Be4Cr3Cd2P6N3 (R-3m) by ML-r2SCAN → largest atomic moment 2.5 μB
Ag2MgGeTe4 (I-4, tetragonal) by ML-r2SCAN+rVV10 → isochoric specific heat at 298 K 0.23 J/(g K)
K3LaBi2O6 (P-3m1, trigonal) by ML-r2SCAN shifted to the HSE06 gap → birefringence at long wavelengths 0.08
Ba2MnGeSe4 (I-42m, tetragonal) by ML-r2SCAN+rVV10 → formation energy with spin-orbit coupling -1.5 eV/atom